zinc silicon nitride (010) (Pna21) deposited on lanthanum ferrite (100) (Pnma) by ML-r2SCAN+rVV10 with HSE06 band edges → valence offset (film less substrate) 0.50 eV